Estimated by a model fitted to DFT

| compound | case | functional | energy lowering upon pairing, F_O(+1) + Mn_Hf(-3) → F_O–Mn_Hf(-2) [eV] |
|---|---|---|---|
| monoclinic HfO2 | nearest-neighbor pair of Mn replacing a Hf atom and F on the O site | estimated HSE06 | 1.27 |